{"formula": "Nb2WMoO11", "sg": "P21/m", "xc": "ML-r²SCAN+rVV10", "shear modulus μ [GPa]": 59}